Estimates for ideal, clean interfaces

Compound	Functional	Remark	Result
FeSi(100) deposited on Zn2SnO4(001) [spinel (100)]	ML-r2SCAN+rVV10	-	interface separation energy 2.63 J/m^2
Zr5Si3(10-10) deposited on YScO3(100)	ML-r2SCAN+rVV10	this method failed a lab check: work of separation	interface separation energy 2.23 J/m^2
Ag(111) deposited on BaZnF4(110)	ML-r2SCAN+rVV10	this method failed a lab check: work of separation	interface separation energy 0.4 J/m^2
V3S(101) deposited on Cu3Au(111)	ML-r2SCAN+rVV10	-	interface separation energy 2.84 J/m^2
Ti(10-11) deposited on rhombohedral Ga2O3(10-11)	ML-r2SCAN+rVV10	this method failed a lab check: work of separation	interface separation energy 4.17 J/m^2
InGaP2(001) [zincblende (100)] deposited on LiF(100)	ML-r2SCAN+rVV10	-	interface separation energy 0.37 J/m^2
Zr(0001) on NbSi2(0001) (C40 structure)	ML-r2SCAN+rVV10	this method has passed no lab check, and failed one on pairs that react	work of interfacial separation per unit area 4.2 J/m^2
Pd4S(001) deposited on TbAs(100)	ML-r2SCAN+rVV10	-	interface separation energy 2.45 J/m^2
Pm-3m LuMg(111) on Im-3m Mo(111)	ML-r2SCAN+rVV10	-	interface separation energy 3.57 J/m^2
Cd(0001) deposited on Sr2SnS4(100)	ML-r2SCAN+rVV10	this method failed a lab check: work of separation	interface separation energy 0.49 J/m^2
ZrRu(111) deposited on Pd(111)	ML-r2SCAN+rVV10	-	interface separation energy 4.37 J/m^2
P4/mbm Nb3B2(110) on Fm-3m NiSi2(111)	ML-r2SCAN+rVV10	-	interface separation energy 3.69 J/m^2
Ag(100) deposited on LuPd(110)	ML-r2SCAN+rVV10	-	interface separation energy 2.48 J/m^2
Pnma YCuS2(101) on R-3m RbTmS2(10-11)	ML-r2SCAN+rVV10	-	interface separation energy 0.72 J/m^2
Ta5N6(10-10) deposited on Zr3GeO8(001)	ML-r2SCAN+rVV10	this method failed a lab check: work of separation	interface separation energy 2.78 J/m^2
V5Si3(101) deposited on TaRu(110)	ML-r2SCAN+rVV10	-	interface separation energy 4.61 J/m^2
Fm-3m Ca(100) on Fm-3m HfO2(110)	ML-r2SCAN+rVV10	this method failed a lab check: work of separation	interface separation energy 1.69 J/m^2
Cu2CdSiTe4(103) deposited on hexagonal GaN(10-10)	ML-r2SCAN+rVV10	-	interface separation energy 1.02 J/m^2
Fe(110) deposited on BeTe(111)B	ML-r2SCAN+rVV10	this method failed a lab check: work of separation	interface separation energy 1.34 J/m^2
LaRh(010) deposited on TaS2(0001)	ML-r2SCAN+rVV10	-	interface separation energy 1.94 J/m^2
SrSn2As2(0001) deposited on BaAg5(0001)	ML-r2SCAN+rVV10	-	interface separation energy 1.02 J/m^2
Pd2B(110) deposited on PtSe2(0001)	ML-r2SCAN+rVV10	-	interface separation energy 1.03 J/m^2
SrNbO3(010) deposited on Os(10-10)	ML-r2SCAN+rVV10	-	interface separation energy 3.58 J/m^2
BiOF(001) deposited on GaTe(20-1)	ML-r2SCAN+rVV10	-	interface separation energy 0.23 J/m^2